* Ba2TiS4 (P21/m), Cl on S's site: ML-r2SCAN+rVV10 with HSE06 band edges (remark: further charges may be stable) (0/1+) thermodynamic transition level below the conduction band edge 0.95 eV
* AlTiHf (P-62m, No. 189): ML-DFT-r2SCAN ε2^inter(2 eV) 21.7
* RhFe₂₉TiZr (C2/m, No. 12): ML-DFT-r2SCAN solar absorptance of an opaque sample 38.4 %
* Bi₂CaNi (P-3m1, No. 164): ML-DFT-r2SCAN imaginary part of the dielectric constant at a wavelength of 633 nm 12.4
* I-42d AgInSe2(110) on R-3m SrZrN2(10-14): ML-r2SCAN+rVV10 with HSE06 band edges conduction-band offset (AgInSe₂ minus SrZrN₂) -0.57 eV
* ZnGaZr₄ (I422, No. 97): ML-DFT-r2SCAN worst-axis ρ0λ 22.0 ×10⁻¹⁶ Ω m²
* InMg₂LiBr₆ (R3, No. 146): ML-r2SCAN shifted to the HSE06 gap + spin-orbit coupling estimated absorption onset energy minus bandgap 0.136 eV
* ordered AlAs₀.₅P₀.₅ (R3m, No. 160): ML-r2SCAN+rVV10 and r2SCAN Eb (hole polaron) 18.4 meV
* NbCdLiO₄ (P4₃22, No. 95), (100) face: ML-DFT-r2SCAN tensile surface stress τ averaged over in-plane directions 0.11 N/m
* InNa₃As₂ (P2₁/c, No. 14): ML-DD-r2SCANH with spin-orbit coupling Eg^dir − Eg (DD-r2SCANH) 0.002 eV
* ordered Ge₀.₇₅Si₀.₂₅ (P-4m2, No. 115), Ag_Si: ML-r2SCAN, against HSE06's band edges depth ΔE of the deepest defect level from the closer of Ec and Ev 0.251 eV
* Se₂H₁₄NiI₈N₂O₄V₂ (P-1, No. 2): ML-r2SCAN+U+rVV10 shifted to the HSE06 gap direct absorption coefficient at 589 nm 1.5 per μm